Neural-network predictions for materials that may not exist (not simulated directly)

[ML-r2SCAN+U] W₂AlMnO₈ (P1̄), (011) facet: ionization potential = 5.56 eV
[ML-r2SCAN, quasi-harmonic to first order] Mg₈Ca₄Ba₃Te₁₅ (I4/m): mean linear thermal expansion at 300 K by r2SCAN = 16.5 10⁻⁶/K
[ML-r2SCAN+rVV10] Rh(111) contact to ML WSSe (Se side down): unrelaxed work of separation = 1.23 J/m²
[ML-r2SCAN+rVV10] amorphous Sn₀.₄₇Zn₀.₂₇Zr₀.₁₆Hf₀.₁O₁.₇₃ (remark: a learned potential made the glass): formation energy = -2.26 eV/atom
[ML-r²SCAN] Rb3PuNb2O8 (P-3m1): hole mass = 36 m_e
[ML-r²SCAN] In₆Zn₃V₅AlMn₆ (C2), (100) facet: surface energy = 1.29 J/m²
[ML-r2SCAN+rVV10] HfW₂(110) covered by CrO₂(110) (remark: this method failed a lab check): work of separation = 5.03 J/m²
[ML-GGA-PBEsol] Pd₁₅Ag₆Cd₄ (P4/m): formation energy = -0.17 eV per atom